Estimates only: a machine-learned model predicted what each named method would give, and no value below is a calculation or measurement. Some random noise has been added.

For ZrC(001) (rock salt structure) covered first with 1.4e15 atoms/cm² of F and then with In(101) (remark: not checked against measurements), the work of adhesion (energy per area to part the interface into relaxed surfaces, leaving the impurity where the energy is lower) expected from ML-r2SCAN is 1.3 J/m².
With the ML-r2SCAN functional, the film-substrate work of separation (including relaxation, with the impurity remaining on the surface where it is more stable) for the AgMg(110)-on-bixbyite-type In2O3(110) interface carrying 0.61 ML of Ti (remark: not checked against measurements) works out to 0.8 J/m².
The ML-HSE06 incremental binding energy (separate cluster and interstitial minus the combined complex, all neutral) for the H interstitial held at a vacant site bordered by one Mg in substitutional positions in silicon is about 2.3 eV.
Note on the In(101)/B-type pentoxide-type Ta2O5(111) boundary decorated with O at an areal density of 5.0 nm^-2 (remark: this method failed a lab check: a work of adhesion's change between two substrates): work of adhesion (energy per area to part the interface into relaxed surfaces, leaving the impurity where the energy is lower) with ML-r2SCAN+rVV10 is about 1.2 J/m2.
We report the ML-r2SCAN+rVV10 relaxed film-substrate work of separation for an interface holding B at a coverage of 0.57 ML between Rh(111) and zircon-type ZrSiO4(100) (remark: this method failed a lab check: a work of adhesion's change between two substrates) as 0.8 J/m².
The pairing energy (isolated neutral defects minus neutral pair, positive if bound) obtained with ML-HSE06 for a defect pair in SiGe (F-43m) with an extra W atom between lattice sites next to one W atom in an interstitial position is about 1.0 eV.
The table lists the ML-r2SCAN+rVV10 film-substrate work of separation (including relaxation, with the impurity remaining on the surface where it is more stable) for NiAl(110) bonded to α-MoB-type WB(112) with Cl at 12.1 atoms per nm² in between (remark: this method has passed no lab check, and failed one on pairs that react) as about 1.2 J/m².
